Machine-learning estimates for materials that may not exist:

We ran ML-r2SCAN+rVV10 on ScB2 (10-11) grown on GaSe (0001) (P63/mmc) (remark: this method failed a lab check) and found that its work per unit area to separate the interface into two free surfaces is 0.48 J/m².
We ran ML-r2SCAN+rVV10 on bilayer MgBiSe3 (remark: this method failed a lab check) and found that its energy per unit area required to separate the layers is 0.316 J/m².